Rough figures, taken from calculations and perturbed at random

baddeleyite-type hafnium oxide, (In_Hf + Nb_Hf) complex by approximate HSE06 hybrid DFT => charge-state transition level (0/+1) under the CBM 5.12 eV
YF3 in Pnma, Fe migration by the interstitial mechanism, orthorhombic, charge 0, unpaired electrons: 2 by approximate r2SCAN meta-GGA (remark: The lowest form's or the saddle's largest moves, in the smaller cell and then in HSE06, add up to over 0.8 Å, so HSE06's value is less sure) => migration barrier height along [0 1 0] 0.15 eV